Formula	Symmetry	Case	Theory	Remark	Result
ZnCdS (Zn content 37.5%)/Ge heterojunction, (001) orientation, at the in-plane lattice constant of AlP	-	-	ML-HSE06+SOC	this method failed a lab check	hole barrier from the first layer into the second -2.05 eV
yttrium aluminum nitride YAlN	#129	Y–Al exchange defect, charge: 0	ML-r²SCAN	-	energy to exchange two nearby atoms 3.70 eV
Al3Sc(111) in contact with ZrO2-terminated BaZrO3(001)	-	-	ML-r²SCAN+rVV10 with HSE06 band edges	-	electron barrier 1.02 eV
intermetallic Mg3Zn2In	#65	-	ML-r²SCAN	-	shear modulus 20.8 GPa
monolayer ZrS3 on Cu(100)	-	-	ML-r²SCAN+rVV10 with HSE06 band edges	this method failed a lab check	electron barrier 0.25 eV
barium calcium phosphide Ba2CaP2	#72	(010) face	ML-r²SCAN+rVV10	-	ionization potential 2.88 eV
La2ThScNi4	Pm	-	ML-r²SCAN	-	shear modulus 18.5 GPa
silver magnesium tin sulfide Ag2MgSnS4	#82	-	ML-r²SCAN+rVV10	-	energy of formation -0.66 eV per atom
sodium magnesium fluoride NaMgF3	#167	-	ML-r²SCAN	-	electronic permittivity by r2SCAN 1.91
bismuth beryllium selenide Bi2BeSe4	#62	(010) face	ML-r²SCAN	-	surface energy 0.30 J/m²
amorphous Ge29Si28Se25S18	-	-	ML-r²SCAN+D3	a learned potential made the glass	formation energy -0.17 eV/atom
RuAl(110) in contact with GaN(11−20)	-	-	ML-r²SCAN+rVV10 with HSE06 band edges	-	electron barrier 1.32 eV
NiSO4	#2	-	ML-HSE	-	electronic permittivity 2.91
Zr2Pt2Cu2GeAl	Imm2	-	ML-r²SCAN	-	shear modulus 49.0 GPa
Zn3Cu2Si3Ag4Se6S6	#1	nitrogen substituting for silicon	ML-r²SCAN with HSE06 band edges	further charges may be stable	transition level above valence band (+1/0) 0.58 eV
GaTe monolayer contacted by NiSi2(110)	-	-	ML-r²SCAN+rVV10	-	unrelaxed work of separation 0.34 J/m²
Bi2FeAlMn2Ca2O12	#13	-	ML-r²SCAN+U and HSE06	-	electronic permittivity 6.09
amorphous tantalum gallium lead oxide (Ga/(Ta+Ga+Pb) = 0.23, Pb/(Ta+Ga+Pb) = 0.16)	-	-	ML-r²SCAN+rVV10	a learned potential made the glass	formation energy -2.66 eV/atom
stack of two AlOBr monolayers	-	-	ML-r²SCAN+rVV10	this method failed a lab check	work of separation 0.224 J/m²
Bi24O33(TaO4)2	P222	-	ML-r²SCAN	-	static permittivity 54.7
InGaAs (In content 37.5%)/AlGaAs (Al content 43.75%) heterojunction, (001) orientation, at the in-plane lattice constant of Al0.875Ga0.125P	-	-	ML-HSE06+SOC	this method failed a lab check	hole barrier from the first layer into the second 0.42 eV
film of I-42m Cu2CdGeSe4(103) on P-43m Cu3VSe4(110)	-	-	ML-r²SCAN+rVV10	this method failed a lab check	work of separation 0.81 J/m²
Zr4CO	#10	(101) face	ML-r²SCAN	-	work function 3.40 eV
Sb(0001) in contact with B-terminated Ta2B(001)	-	-	ML-r²SCAN+rVV10	this method failed a lab check	work of separation 1.40 J/m²